Values estimated by a neural network for known or invented materials (not calculations):

1. Ag7AlF12 (space group P-1, no. 2): ML-r²SCAN static dielectric constant ε0 12
2. Y2(CN2)3 (space group R-3c, no. 167): ML-r²SCAN static dielectric constant ε0 9